Output of a DFT surrogate for real and hypothetical materials (not first-principles results).

melt-quenched amorphous AlBaOxNy (Al:Ba = 91:9, O:N = 45:55) was studied in ML-r2SCAN+rVV10 (remark: a learned potential made the glass), where its Young's modulus of elasticity equals 168 GPa.

melt-quenched amorphous Zr0.69Pb0.31O1.69 was studied in ML-r2SCAN+rVV10 (remark: a learned potential made the glass), where its Young's modulus of elasticity equals 81 GPa.